AgCeNSe in P4/nmm, tetragonal was studied in ML-r²SCAN, where its static permittivity equals 40. Within ML-r²SCAN, the (10-1) surface of K4P2S6·4H2O in P21/c (from the bulk band edges) is found to have an ionization energy of 4.7 eV. Within ML-r2SCANh, BaMn2N2 in I4/mmm, tetragonal is found to have a static permittivity of 20. Within ML-r2SCAN+rVV10 with HSE06 band edges, Cmcm NiB (111) deposited on P2_1 HfZrO4 (001) [ferroelectric hafnia (100)] (remark: this method failed a lab check) is found to have an electron barrier of 1.7 eV. Aluminum on the silicon site in Bi2O9Si3 in P6_3/m, hexagonal (at the allowed chemical potentials that minimize its formation energy) was studied in ML-r2SCAN with HSE06 band edges (remark: further charges may be stable), where its formation energy with Fermi level in mid gap equals 0.2 eV. amorphous Fe-Si-B (22 at.% Si and 17 at.% B, balance Fe) was studied in ML-r²SCAN (remark: a learned potential made the glass), where its formation energy equals -0.1 eV/atom. the junction between InxGa1−xAs (x = 0.125) and AlAs1−xSbx (x = 0.1875) on GaAs(001) was studied in ML-HSE06 with spin–orbit coupling (remark: this method failed a lab check), where its electron barrier from the first layer into the second equals 0.2 eV. Within an ML model of the study of adsorption in HSE06+D4 (starting from r2SCAN's structures), the (010) surface plane of CoHfMn4Pd4Ti4 in Cm, monoclinic is found to have an adsorption energy of S by HSE06+D4 of -3.3 eV. Within ML-r²SCAN, NiPdTi6 in Pm-3, cubic is found to have a bulk modulus of 140 GPa. Ba0.5Pb0.5HfO3/KTaO3 on LaScO3(001) was studied in an ML model of a dielectric-dependent hybrid with spin–orbit coupling (remark: this method failed a lab check), where its hole barrier from the first layer into the second equals 0.6 eV. Mo2Sb in Fd-3m, cubic was studied in ML-r²SCAN, where its mean linear thermal expansion at 300 K equals 7 ppm/K. CuCoSc2O5 in P3m1 was studied in ML-r2SCAN+U, where its bulk modulus equals 166 GPa.